Surrogate-model predictions

Al(001) on top of FeSi-type RhSi(110) | ML-predicted r2SCAN+rVV10 (remark: this method has passed no lab check, and failed one on pairs that react) | W_sep 2.27 J/m²
tetragonal FePt(100)/trigonal HfS2(0001) interface | ML-predicted r2SCAN+rVV10 (remark: this method failed a lab check: work of separation) | W_sep 1.38 J/m²
Pm-3m NiAl(110) on Fd-3m LaRu2(110) | ML-predicted r2SCAN+rVV10 | W_sep 3.1 J/m²
tetragonal BaSrTi2O6(110) [perovskite (100)]/tetragonal Cu2ZnSnSe4(001) interface | ML-predicted r2SCAN+rVV10 | W_sep 1.12 J/m²
fcc Au(100)/rhombohedral RbHoSe2(10-14) interface | ML-predicted r2SCAN+rVV10 (remark: this method failed a lab check: work of separation) | W_sep 0.95 J/m²
cubic NiMnSb(100)/fcc Ni(111) interface | ML-predicted r2SCAN+rVV10 | W_sep 3.5 J/m²
Im-3m Fe(100) on I4/m Ti4O5(001) | ML-predicted r2SCAN+rVV10 | W_sep 3.16 J/m²
Ir(001) on Ti5Si3(10−10) (Mn5Si3 structure) | ML-predicted r2SCAN+rVV10 (remark: this method has passed no lab check, and failed one on pairs that react) | W_sep 5.72 J/m²
Td-WTe2(001)/tetragonal KN3(100) interface | ML-predicted r2SCAN+rVV10 (remark: this method failed a lab check: work of separation) | W_sep 0.23 J/m²
cubic ScPt3(100)/tetragonal Th2N2Te(101) interface | ML-predicted r2SCAN+rVV10 (remark: this method failed a lab check: work of separation) | W_sep 1.6 J/m²
Al(001) on top of antifluorite-type Li2O(111) | ML-predicted r2SCAN+rVV10 (remark: this method failed a lab check: a work of adhesion's change between two substrates) | W_sep 0.45 J/m²
fcc Pt(110)/orthorhombic KNbO3(100) interface | ML-predicted r2SCAN+rVV10 (remark: this method failed a lab check: work of separation) | W_sep 0.66 J/m²
cubic NiAl(110)/cubic CeO2(110) interface | ML-predicted r2SCAN+rVV10 (remark: this method failed a lab check: work of separation) | W_sep 1.32 J/m²
antiperovskite Ti3InN(100)/cubic LaTe(100) interface | ML-predicted r2SCAN+rVV10 | W_sep 1.31 J/m²
orthorhombic Cu3Sn(001)/tetragonal SrGa4(103) interface | ML-predicted r2SCAN+rVV10 | W_sep 1.53 J/m²
Im-3m Fe(111) on Fm-3m SrF2(110) | ML-predicted r2SCAN+rVV10 (remark: this method failed a lab check: work of separation) | W_sep 0.57 J/m²
tetragonal SrHBr(001)/hexagonal MoSe2(0001) interface | ML-predicted r2SCAN+rVV10 | W_sep 0.22 J/m²
tetragonal Y2BiO2(001)/D03 LaMg3(100) interface | ML-predicted r2SCAN+rVV10 | W_sep 2.24 J/m²
tetragonal NbP(001)/cubic YH2(111) interface | ML-predicted r2SCAN+rVV10 | W_sep 2.91 J/m²
fcc Pt(100)/hexagonal Nb2GaC(0001) interface | ML-predicted r2SCAN+rVV10 | W_sep 6.69 J/m²
cubic NiAl(110)/orthorhombic Cu2SnTe3(010) interface | ML-predicted r2SCAN+rVV10 | W_sep 1.25 J/m²
hexagonal PrBr3(10-10)/rhombohedral NaYS2(0001) interface | ML-predicted r2SCAN+rVV10 | W_sep 0.24 J/m²
tetragonal V5Si3(101)/β′-TaRu(110) interface | ML-predicted r2SCAN+rVV10 | W_sep 4.61 J/m²
hcp Lu(10-11)/β-Ta2N(10-10) interface | ML-predicted r2SCAN+rVV10 | W_sep 3.95 J/m²
I41/amd WB(001) on Pm-3m FeCo(110) | ML-predicted r2SCAN+rVV10 | W_sep 4.85 J/m²
orthorhombic MoP2(010)/α-Ti3AlC2(0001) interface | ML-predicted r2SCAN+rVV10 | W_sep 3.72 J/m²
perovskite CaSnO3(001)/orthorhombic InGaN2(100) [wurtzite (11-20)] interface | ML-predicted r2SCAN+rVV10 | W_sep 2.08 J/m²
monoclinic Pd5B2(100)/monoclinic Sr2Ru3O10(100) interface | ML-predicted r2SCAN+rVV10 | W_sep 1.43 J/m²
fcc Al(111)/bcc Cr(100) interface | ML-predicted r2SCAN+rVV10 | W_sep 3.42 J/m²
orthorhombic CaTiO3(100)/monoclinic ZrSe3(001) interface | ML-predicted r2SCAN+rVV10 | W_sep 0.38 J/m²
Pbca HfO2(001) on I-42d SiO2(001) | ML-predicted r2SCAN+rVV10 | W_sep 3 J/m²
half-Heusler NdPdBi(100)/monoclinic HfO2(10-1) interface | ML-predicted r2SCAN+rVV10 | W_sep 1.25 J/m²